Estimated by a model fitted to DFT

At the ML-estimated r2SCAN+rVV10 level, yttrium scandate (110) deposited on thallium fluoride (100) shows an ideal work of separation (W_sep) of 0.65 J/m².
According to ML-estimated r2SCAN+rVV10, holmium monosulfide (100) deposited on Pd4Se (100) has an ideal work of separation (W_sep) of 2.65 J/m².
At the ML-estimated r2SCAN+rVV10 level, a tungsten (110)/titanium monosilicide (210) stack (remark: this method has passed no lab check, and failed one on pairs that react) shows a separation work of 4.19 J/m².
At the ML-estimated r2SCAN+rVV10 level, P63/mmc Mg(10-11) on R-3 ZnSnF6(01-12) (remark: this method failed a lab check: work of separation) shows an ideal work of separation (W_sep) of 3.31 J/m².
At the ML-estimated r2SCAN+rVV10 level, TmIn3 (100) deposited on diyttrium carbide (0001) shows an ideal work of separation (W_sep) of 2.46 J/m².
At the ML-estimated r2SCAN+rVV10 level, α-W (110) deposited on RbLuSe2 (10-14) (remark: this method failed a lab check: work of separation) shows an ideal work of separation (W_sep) of 1.07 J/m².
According to ML-estimated r2SCAN+rVV10, Co2FeAl (111) deposited on potassium magnesium fluoride (100) (remark: this method failed a lab check: work of separation) has an ideal work of separation (W_sep) of 0.54 J/m².
According to ML-estimated r2SCAN+rVV10, a magnesium (0001)/barium oxide (110) stack (remark: this method failed a lab check: a work of adhesion's change between two substrates) has a separation work of 1.07 J/m².
At the ML-estimated r2SCAN+rVV10 level, cuprous ferrite (01-12) deposited on potassium iodide (110) shows an ideal work of separation (W_sep) of 0.38 J/m².
At the ML-estimated r2SCAN+rVV10 level, Si3Ge (110) [diamond structure (100)] deposited on tetragonal barium titanate (100) shows an ideal work of separation (W_sep) of 1.92 J/m².
According to ML-estimated r2SCAN+rVV10, indium (101) deposited on Ni3Sn4 (001) has an ideal work of separation (W_sep) of 1.42 J/m².
At the ML-estimated r2SCAN+rVV10 level, a lead (111)/zirconium carbide (001) stack (remark: this method has passed no lab check, and failed one on pairs that react) shows a separation work of 1.27 J/m².